Rough figures, taken from calculations and perturbed at random.

We report the approximate DFT-HSE06 binding energy of the complex (positive if bound) for neutral pair from neutral constituents for the fluorine–hydrogen complex (F_N–H_i) in GaN as 1.86 eV.
Next is vacancy-assisted diffusion of substitutional carbon on oxygen sites in zircon-type ZrSiO4 (No. 141, -2 charge state), where approximate DFT-HSE06 puts the 3D migration barrier at 4.3 eV.
In the approximate r2SCAN+rVV10 with HSE06 band edges description of the tetragonal HgCdTe2(001) [zincblende (100)]/orthorhombic CaSc2O4(001) heterointerface, the valence band offset of HgCdTe2 with respect to CaSc2O4 is 2.4 eV.
For the yttrium–yttrium complex (Y_Hf–Y_Hf) in ferroelectric orthorhombic HfO2, the binding energy of the complex (positive if bound) for Y_Hf (q = 0) + Y_Hf (q = 0) → (Y_Hf-Y_Hf) (q = 0) at the approximate DFT-r2SCAN level of theory is 0.11 eV.
